Estimates, from a fitted model

# ML-estimated static dielectric constant ε(0); ML-estimated band gap [eV]
Ca0.1Ba1.9La0.036NbInO6.05 | 30.9 3.6
Cd3P1.94As0.06 | 20.0 0.57
Lu2In2WO9 | 23.1 3.6
F-43m SeFeSb0.96As0.04 | 34.3 0.28
SmLaS3 | 21.1 2.2
ScGaO3 | 14.6 4.9
Sr2LaNbO6 | 32.7 4.0
Ba2CeIrO6 | 22.6 1.0
Pnma TbPTeO6 | 11.5 4.5
Fm-3m Ba2InRu0.02Nb0.98Mo0.02O6.06 | 31.0 3.0
DyInO3 | 12.4 3.7
PbZr0.41Ti0.59O3 | 327 3.6
Sr6TbV3P10 | 18.3 0.66
Eu2MgSnO6 | 16.7 2.9
Tl6Pd5Br10Cl12 | 9.7 1.6
Ca5Ta2Nb2O15 | 34.0 4.0